lanthanum oxysulfide (La<sub>2</sub>O<sub>2</sub>S) (P-3m1, No. 164); ML-DFT (r2SCAN); m<sub>e</sub>* 0.89 m_0
Ba2LaAlS5 (Cmc21); ML-r2SCAN+rVV10; m<sub>e</sub>* 0.57 m_0